Surrogate-model predictions

{"compound": "P-3m1 BaMg2Bi2(10-11) on P42/mnm MgSb2O6(001)", "method": "estimated r²SCAN+rVV10", "work of separation [J/m²]": 2}
{"compound": "Pm-3m ThRh3(100) on Ccce AuSn4(010)", "method": "estimated r²SCAN+rVV10", "work of separation [J/m²]": 3.9}
{"compound": "film of neodymium(0001) (P63/mmc) on HfRu(110) (Pm-3m)", "method": "estimated r²SCAN+rVV10", "work of separation [J/m²]": 3}
{"compound": "iron(110) coating on yttrium orthoaluminate (001)", "method": "estimated r²SCAN+rVV10", "remark": "this method failed a lab check: a work of adhesion's change between two substrates", "work of separation [J/m²]": 1.8}
{"compound": "film of Zr2Se(100) (Pnnm) on niobium arsenide (103) (I41md)", "method": "estimated r²SCAN+rVV10", "work of separation [J/m²]": 2.1}
{"compound": "gold(111) coating on C54-type titanium disilicide (001)", "method": "estimated r²SCAN+rVV10", "remark": "this method has passed no lab check, and failed one on pairs that react", "work of separation [J/m²]": 2.4}
{"compound": "film of zinc gallate (100) (Fd-3m) on platinum diphosphide (100) (Pa-3)", "method": "estimated r²SCAN+rVV10", "work of separation [J/m²]": 2.5}
{"compound": "Fm-3m Ir2P(110) on Pm-3m NbRh3(110)", "method": "estimated r²SCAN+rVV10", "work of separation [J/m²]": 5}
{"compound": "film of Hf3Al3C5(0001) (P63/mmc) on bismuth niobate (010) (Pnna)", "method": "estimated r²SCAN+rVV10", "remark": "this method failed a lab check: work of separation", "work of separation [J/m²]": 1.9}
{"compound": "film of aluminum nitride (11-20) (P63mc) on cesium oxide (0001) (R-3m)", "method": "estimated r²SCAN+rVV10", "work of separation [J/m²]": 0.4}
{"compound": "Pmmn Ag3Sn(001) on Fm-3m HoTe(100)", "method": "estimated r²SCAN+rVV10", "work of separation [J/m²]": 1.2}
{"compound": "film of Ba2ZrO4(001) (I4/mmm) on barium magnesium niobate (01-11) (P-3m1)", "method": "estimated r²SCAN+rVV10", "work of separation [J/m²]": 2.8}
{"compound": "Pm-3m TmAu(111) on P63/mmc Nb4AlC3(0001)", "method": "estimated r²SCAN+rVV10", "work of separation [J/m²]": 3.2}
{"compound": "film of CuAl(001) (C2/m) on carbon(0001) (P63/mmc)", "method": "estimated r²SCAN+rVV10", "work of separation [J/m²]": 0.5}
{"compound": "film of Co2FeAl(110) (Fm-3m) on rubidium auride oxide (110) (Pm-3m)", "method": "estimated r²SCAN+rVV10", "remark": "this method failed a lab check: work of separation", "work of separation [J/m²]": 0.5}
{"compound": "film of Ti9Se2(010) (Pbam) on zirconium digermanide (010) (Cmcm)", "method": "estimated r²SCAN+rVV10", "work of separation [J/m²]": 2.4}
{"compound": "R-3m La2GeI2(0001) on P63/mmc Sc2O2S(0001)", "method": "estimated r²SCAN+rVV10", "work of separation [J/m²]": 0.2}
{"compound": "film of bismuth niobate (010) (Pnna) on Zn2PN3(100) (Cmc21)", "method": "estimated r²SCAN+rVV10", "work of separation [J/m²]": 1.1}
{"compound": "film of Rb2Se3(110) (Cmc21) on PbTi3O7(001) (P21/m)", "method": "estimated r²SCAN+rVV10", "work of separation [J/m²]": 0.7}
{"compound": "titanium nitride (001) coating on B-terminated scandium diboride (0001)", "method": "estimated r²SCAN+rVV10", "remark": "this method has passed no lab check, and failed one on pairs that react", "work of separation [J/m²]": 2.6}
{"compound": "film of rhodium(110) (Fm-3m) on barium orthostannate (001) (I4/mmm)", "method": "estimated r²SCAN+rVV10", "remark": "this method failed a lab check: work of separation", "work of separation [J/m²]": 1}
{"compound": "film of PtSn2(110) (Fm-3m) on hafnium nitride (100) (Fm-3m)", "method": "estimated r²SCAN+rVV10", "work of separation [J/m²]": 1.8}
{"compound": "Pm-3m NbO(100) on F-43m ScNiBi(110)", "method": "estimated r²SCAN+rVV10", "remark": "this method failed a lab check: work of separation", "work of separation [J/m²]": 2.4}
{"compound": "film of erbium antimonide (100) (Fm-3m) on niobium monoxide (100) (Pm-3m)", "method": "estimated r²SCAN+rVV10", "work of separation [J/m²]": 2.8}